A fitted model's guesses for materials that may not exist (not simulated directly)

Task: estimate the ML-r²SCAN result for Al₀.₅₆Si₀.₃₅Sr₀.₀₉OxNy glass (N/(N+O) = 0.37) (remark: a learned potential made the glass).
Answer: formation energy -2.3 eV/atom